These calculated values have been blurred a little, so none is exact

Q: What does approximate HSE give for a strontium–carbon defect pair (Sr_Hf–C_O) in ferroelectric orthorhombic HfO2?
A: The (1-/0) thermodynamic transition level above the valence band edge is 3.86 eV.